Estimates, from a fitted model

yeah Ba2TbSi2 has an ML-estimated characteristic Debye temperature of 234 kelvins

yeah TmMg2CuGePt3 has an ML-estimated characteristic Debye temperature of 229 kelvins

yeah LaNi2P0.7Ge1.3 has an ML-estimated characteristic Debye temperature of 335 kelvins

yeah SrSb3 has an ML-estimated characteristic Debye temperature of 172 kelvins

yeah Ca(CrSb3)4 has an ML-estimated characteristic Debye temperature of 269 kelvins

yeah Sn0.08Te0.2Pb0.8Se0.92 has an ML-estimated characteristic Debye temperature of 145 kelvins

yeah YbGePd2 has an ML-estimated characteristic Debye temperature of 169 kelvins

yeah CaLa (Cmcm, No. 63) has an ML-estimated characteristic Debye temperature of 205 kelvins